# Predictions of a model fitted to DFT

With ML-DFT (r2SCAN), we obtain for cubic BeLi2O2 (P213) a lattice vibrational free energy at 298 K of 79 meV per atom.
With ML-DFT (r2SCAN), we obtain for rhombohedral Be6BTeNO8 (R3m) a lattice vibrational free energy at 298 K of 99 meV per atom.
Calculations on tetragonal europium phosphate (I41/amd) with ML-DFT (r2SCAN) yield a lattice vibrational free energy at 298 K of 61 meV per atom.
With ML-DFT (r2SCAN), we obtain for Cu2InBS4 (I-4) a lattice vibrational free energy at 298 K of 6 meV per atom.